Estimates, from a fitted model

# ML-estimated shear modulus [GPa]; ML-estimated atomic volume [Å³]
CuCeTeSe, 27.1, 24.7
Mg2SiH2O5, 44.0, 9.93
Zr0.95Nb0.05C0.98, 168, 13.16
BaRbF3, 17.4, 22.0
CoF4Pb, 27.9, 14.05
SrLa2Al2O7, 98, 12.10
ZrMoCu, 64, 16.59
Ba3Na2Os2F16, 19.2, 15.10
Tm4MgPd, 25.0, 26.0
Ca0.88Ba0.12Mg2As2 (space group P-3m1), 38.2, 24.0
Sr3Fe2Cu2S2O5, 46.4, 14.62
Sr2GaSbO6, 88, 12.14
Be0.95Ni0.05, 112, 8.24
Y2(CS3)3, 12.1, 22.7
ZnIn2SiAs4, 35.4, 24.4
ClSiCo, 47.0, 16.11
Gd3Ta4Au, 40.2, 22.6
Sr2OsO4, 65, 13.83
Ge5Li6MgTb2Zn3, 43.9, 17.56
CaMn2, 32.7, 19.79
PN, 59, 13.00
Sr0.2Ba0.8O, 38.6, 20.2
Al0.6Ga0.2Co6.32W0.88, 96, 11.57
Pb0.6Tl0.4S, 16.2, 26.7
Pr2SrFe2O7, 73, 12.85
Nb2AlRh, 80, 16.05
Fe2Si2Sb (space group I4/mmm), 89, 14.42
Fe0.99Ni0.01, 79, 11.79
BaCoF5, 23.2, 14.21
Ni(FeC)2, 84, 9.02
H2ReB2, 86, 7.92
V0.2829Fe0.6601O, 55, 10.33